Machine-learning estimates, not calculations

ML-r2SCAN+rVV10 gives tetragonal Cr5B3(101) with a monoclinic CoGe(100) overlayer an interface separation energy of 4.3 J m⁻². ML-r2SCAN+rVV10 gives half-Heusler ThNiSn(110) with a cubic MgPd(100) overlayer (remark: this method failed a lab check: work of separation) an interface separation energy of 3 J m⁻². ML-r2SCAN+rVV10 predicts that orthorhombic CaTiO3(010) with an anti-PbCl2-type Cs2S(001) overlayer has an interface separation energy of 0.6 J m⁻². ML-r2SCAN+rVV10 gives Pmmn Ag3Sn(100) on R-3m B6P(01-12) (remark: this method failed a lab check: work of separation) an interface separation energy of 2.1 J m⁻². ML-r2SCAN+rVV10 predicts that rhombohedral KBrO3(11-20) with a monoclinic NbSb2(10-1) overlayer (remark: this method failed a lab check: work of separation) has an interface separation energy of 0.5 J m⁻². ML-r2SCAN+rVV10 gives trigonal CaZn2P2(10-11) with a cubic Pd3Sn(100) overlayer (remark: this method failed a lab check: work of separation) an interface separation energy of 2 J m⁻². ML-r2SCAN+rVV10 predicts that L12 CuAu3(111) with a hexagonal AuSn(0001) overlayer has an interface separation energy of 2 J m⁻². ML-r2SCAN+rVV10 gives monoclinic Ir4Si5(001) with a β-Mo2N(001) overlayer an interface separation energy of 3.3 J m⁻². ML-r2SCAN+rVV10 predicts that orthorhombic ZrSi(010) with a cubic TiIr3(110) overlayer has an interface separation energy of 4.8 J m⁻². ML-r2SCAN+rVV10 gives orthorhombic BiInO3(010) with a hexagonal TaSi2(10-10) overlayer (remark: this method failed a lab check: work of separation) an interface separation energy of 2.7 J m⁻². ML-r2SCAN+rVV10 gives cubic MgPd(111) with a fcc Co(111) overlayer an interface separation energy of 2.8 J m⁻². ML-r2SCAN+rVV10 predicts that α-BiNbO4(010) with a hexagonal TaSi2(0001) overlayer (remark: this method failed a lab check: work of separation) has an interface separation energy of 1.1 J m⁻². ML-r2SCAN+rVV10 gives cubic CdTe(110) with a tetragonal V5Si3(110) overlayer (remark: this method failed a lab check: work of separation) an interface separation energy of 2 J m⁻². ML-r2SCAN+rVV10 gives Pm-3m VIr3(100) on F-43m SiGe(110) (remark: this method failed a lab check: work of separation) an interface separation energy of 4.5 J m⁻². ML-r2SCAN+rVV10 gives cubic SrTiO3(100) with an orthorhombic RuAs2(010) overlayer an interface separation energy of 0.5 J m⁻². ML-r2SCAN+rVV10 predicts that I41/amd Mo2N(001) on P4/nmm BaHCl(101) (remark: this method failed a lab check: work of separation) has an interface separation energy of 1.1 J m⁻². ML-r2SCAN+rVV10 gives CuZn(110) on PtCoO2(11−20) (delafossite structure) (remark: this method has passed no lab check, and failed one on pairs that react) a work of interfacial separation per unit area of 2.3 J m⁻². ML-r2SCAN+rVV10 gives rhombohedral MgAl2Se4(0001) with an orthorhombic AgCuS(100) overlayer an interface separation energy of 0.3 J m⁻². ML-r2SCAN+rVV10 predicts that rhombohedral AlF3(01-12) with a tetragonal PtS(101) overlayer has an interface separation energy of 0.4 J m⁻². ML-r2SCAN+rVV10 gives Fm-3m LaS(100) on I-42d CuGaTe2(110) (remark: this method failed a lab check: work of separation) an interface separation energy of 1.1 J m⁻². ML-r2SCAN+rVV10 gives cubic C(110) with a cubic Ni3Ge(100) overlayer (remark: this method failed a lab check: work of separation) an interface separation energy of 5.3 J m⁻². ML-r2SCAN+rVV10 predicts that pyrite-type CuS2(100) with a fcc Ag(111) overlayer has an interface separation energy of 1 J m⁻². ML-r2SCAN+rVV10 gives C15 YPt2(111) with a cubic CoAl(110) overlayer an interface separation energy of 3.4 J m⁻². ML-r2SCAN+rVV10 gives monoclinic TaSb2(001) with a bcc Mo(110) overlayer an interface separation energy of 4.3 J m⁻². ML-r2SCAN+rVV10 gives fcc Pt(111) with an antiperovskite Ti3InN(100) overlayer an interface separation energy of 5 J m⁻². ML-r2SCAN+rVV10 predicts that half-Heusler LiZnN(110) with a bcc Na(110) overlayer (remark: this method failed a lab check: work of separation) has an interface separation energy of 0.7 J m⁻². ML-r2SCAN+rVV10 predicts that tetragonal V3B2(100) with an orthorhombic PtGe(001) overlayer has an interface separation energy of 4 J m⁻². ML-r2SCAN+rVV10 predicts that chalcopyrite-type CuPN2(101) with a cubic ZnS(110) overlayer has an interface separation energy of 0.9 J m⁻². ML-r2SCAN+rVV10 predicts that the Ir(001)/NaCl(110) interface (remark: this method failed a lab check: a work of adhesion's change between two substrates) has a work of interfacial separation per unit area of 0.8 J m⁻². ML-r2SCAN+rVV10 gives tetragonal PbTiO3(100) with a L12 ScRh3(110) overlayer (remark: this method failed a lab check: work of separation) an interface separation energy of 2.2 J m⁻². ML-r2SCAN+rVV10 gives Im-3m W(110) on Fd-3m TiW(100) [bcc (100)] an interface separation energy of 5 J m⁻². ML-r2SCAN+rVV10 gives hexagonal Ta4AlC3(0001) with a cubic HfW2(111) overlayer an interface separation energy of 6.4 J m⁻².